Predictions of a model fitted to DFT (not first-principles results):

At the ML-HSE06 level, Se on Cd's site in Sr2CdSe3 in Cc (remark: further charges may be stable) shows a (+/0) charge transition level above the VBM of 0.70 eV.
According to ML-DD-RSH-CAM, a $\mathrm{H_{i}}$ center in ordered MoSe$_{1.5}$S$_{0.5}$ in P3m1, #156 (remark: further charges may be stable) has a (+/0) charge transition level above the VBM of 1.00 eV.
According to ML-HSE06, a $\mathrm{O_{i}}$ center in MgCaO$_2$ in P3m1, #156 (remark: further charges may be stable) has a (+/0) charge transition level above the VBM of 0.57 eV.
According to ML-DD-RSH-CAM, a $\mathrm{Fe_{In}}$ center in ordered In$_{0.75}$Ga$_{0.25}$As in P$\bar{4}$3m, #215 (remark: further charges may be stable) has a (+/0) charge transition level above the VBM of 0.01 eV.
At the ML-DD-RSH-CAM level, a $\mathrm{Cu_{Zr}}$ center in zirconium(IV) silicate (ZrSiO$_4$) in I4$_1$/a, #88 (remark: further charges may be stable) shows a (+/0) charge transition level above the VBM of 1.11 eV.
According to ML-HSE06, K on Ba's site in BaCuScS3 in Cmcm (remark: further charges may be stable) has a (+/0) charge transition level above the VBM of 0.01 eV.
At the ML-HSE06 level, a $\mathrm{Mn_{Mg}}$ center in MgIn$_{10}$Se$_{10}$S$_6$ in R3m, #160 (remark: further charges may be stable) shows a (+/0) charge transition level above the VBM of 0.25 eV.
According to ML-r²SCAN with HSE06 band edges, a $\mathrm{Cl_{O}}$ center in AgPtO$_2$ in P2/m, #10 (remark: further charges may be stable) has a (+/0) charge transition level above the VBM of 1.58 eV.
At the ML-r²SCAN with HSE06 band edges level, a $\mathrm{Vac_{S}}$ center in La$_3$Cu$_3$S$_4$ in I23, #197 (remark: further charges may be stable) shows a (+/0) charge transition level above the VBM of 0.61 eV.
According to ML-r²SCAN with HSE06 band edges, a $\mathrm{F_{O}}$ center in Mo$_2$O$_4$(P$_2$O$_7$) in Pnma, #62 (remark: further charges may be stable) has a (+/0) charge transition level above the VBM of 2.81 eV.
According to ML-HSE06, F on S's site in TiS2 in R-3m (remark: further charges may be stable) has a (+/0) charge transition level above the VBM of 0.62 eV.
At the ML-r²SCAN+rVV10 with HSE06 band edges level, interstitial Li in RbAgSe4 in P212121 (remark: further charges may be stable) shows a (+/0) charge transition level above the VBM of 1.46 eV.
According to ML-HSE06, a $\mathrm{F_{S}}$ center in PbBAsS$_4$ in P2$_1$, #4 (remark: further charges may be stable) has a (+/0) charge transition level above the VBM of 1.76 eV.
According to ML-r²SCAN with HSE06 band edges, a $\mathrm{Cl_{O}}$ center in magnesium carbonate (MgCO$_3$) in R$\bar{3}$c, #167 (remark: further charges may be stable) has a (+/0) charge transition level above the VBM of 4.71 eV.
According to ML-HSE06, a $\mathrm{H_{i}}$ center in dizinc titanate (Zn$_2$TiO$_4$) in P4$_3$22, #95 (remark: further charges may be stable) has a (+/0) charge transition level above the VBM of 3.58 eV.
At the ML-r²SCAN+rVV10 with HSE06 band edges level, a $\mathrm{Cu_{Al}}$ center in aluminium antimonide (AlSb) in P6$_3$mc, #186 (remark: further charges may be stable) shows a (+/0) charge transition level above the VBM of 0.01 eV.
At the ML-r²SCAN with HSE06 band edges level, the point defect Li_i in tetragonal ZnB2O4 in I-42d (remark: further charges may be stable) shows a (+/0) charge transition level above the VBM of 6.09 eV.
At the ML-HSE06 level, a $\mathrm{Sr_{Rb}}$ center in RbNaAsH in P3m1, #156 (remark: further charges may be stable) shows a (+/0) charge transition level above the VBM of 1.74 eV.
At the ML-DD-RSH-CAM level, a $\mathrm{Vac_{Se}}$ center in Lu$_2$SeS$_2$ in Immm, #71 (remark: further charges may be stable) shows a (+/0) charge transition level above the VBM of 2.63 eV.
According to ML-HSE06, a $\mathrm{Nb_{Ti}}$ center in Sr$_6$TiO$_8$ in Fm$\bar{3}$m, #225 (remark: further charges may be stable) has a (+/0) charge transition level above the VBM of 4.07 eV.
According to ML-HSE06, Zn on Sn's site in K4Zn2SnSi in Amm2 (remark: further charges may be stable) has a (+/0) charge transition level above the VBM of 0.24 eV.
According to ML-HSE06, a $\mathrm{Pd_{Zr}}$ center in ZrGe$_2$O$_6$ in C2/c, #15 (remark: further charges may be stable) has a (+/0) charge transition level above the VBM of 1.05 eV.
At the ML-HSE06 level, a $\mathrm{Ge_{Te}}$ center in cadmium(II) telluride (CdTe) in F$\bar{4}$3m, #216 (remark: further charges may be stable) shows a (+/0) charge transition level above the VBM of 0.36 eV.
At the ML-r²SCAN+rVV10 with HSE06 band edges level, a $\mathrm{Gd_{Ni}}$ center in SrNiHfS$_3$ in P2$_1$/m, #11 (remark: further charges may be stable; 4f levels left out) shows a (+/0) charge transition level above the VBM of 0.75 eV.
At the ML-HSE06 level, a $\mathrm{F_{O}}$ center in α-bismuth tetratitanate (remark: further charges may be stable) shows a (+/0) charge transition level above the VBM of 3.57 eV.
At the ML-r²SCAN with HSE06 band edges level, Y on Ce's site in NaCeGa4S8 in Fddd (remark: further charges may be stable) shows a (+/0) charge transition level above the VBM of 1.81 eV.
According to ML-r²SCAN with HSE06 band edges, a $\mathrm{Vac_{N}}$ center in Ba$_5$Mn$_2$N$_7$ in P$\bar{1}$, #2 (remark: further charges may be stable) has a (+/0) charge transition level above the VBM of 0.90 eV.
According to ML-HSE06, a $\mathrm{Se_{Be}}$ center in ordered BeSe$_{0.5}$S$_{0.5}$ in P$\bar{4}$m2, #115 (remark: further charges may be stable) has a (+/0) charge transition level above the VBM of 0.93 eV.
According to ML-DD-RSH-CAM, Al on Sn's site in SnSe in Pnma (remark: further charges may be stable) has a (+/0) charge transition level above the VBM of 0.60 eV.
According to ML-HSE06, V on Li's site in Li8N2Se in I41md (remark: further charges may be stable) has a (+/0) charge transition level above the VBM of 2.77 eV.
At the ML-HSE06 level, a $\mathrm{As_{i}}$ center in indium orthoarsenate (InAsO$_4$) in P2$_1$/c, #14 (remark: further charges may be stable) shows a (+/0) charge transition level above the VBM of 3.79 eV.
According to ML-HSE06, a $\mathrm{In_{Cd}}$ center in ordered Mg$_{0.25}$Cd$_{0.75}$Te in Amm2, #38 (remark: further charges may be stable) has a (+/0) charge transition level above the VBM of 1.89 eV.